Formula	Space group	Case	Theory	Remark	Result
Sc3YO6	P21/m	vanadium at the scandium position	an ML model of the study of a defect (r2SCAN, against HSE06's band edges, with one trapped carrier's self-interaction removed)	further charges may be stable	defect's formation energy in mid-gap, under the growth that favours it -0.23 eV
Ge58Si7As35 glass (at.%)	-	-	ML-r2SCAN+D3	a learned potential made the glass	predicted gap without tail states 1.34 eV
TlPr	Fm-3m	-	ML-r2SCAN	-	energy of formation -0.48 eV/atom
Hg5Zn5Te8S2	Imm2	cobalt at the mercury position	ML-HSE06	further charges may be stable	transition level above valence band (0/-1) 0.96 eV
Gd2BiO2(101) deposited on CoSi(100), lattice match 4	-	-	ML-r2SCAN+rVV10	this method failed a lab check	work of separation 1.64 J/m²
Ge36As12Te17Se35 glass (at.%)	-	-	ML-r2SCAN+rVV10	a learned potential made the glass	density 4.80 g/cm³
monolayer SnO in contact with Ti(0001)	-	-	ML-r2SCAN+rVV10	-	unrelaxed work of separation 1.74 J/m²
(HfO2)0.476(Sc2O3)0.19(SiO2)0.333 glass	-	-	ML-r2SCAN+rVV10	a learned potential made the glass	formation energy -3.52 eV/atom